Output of a DFT surrogate (not calculations)

We ran ML-r²SCAN+rVV10 on Pmn21 TaIrTe4(001) on top of Pm-3m RuAl(100) (remark: this method failed a lab check) and found that its work of separation is 2.43 J/m².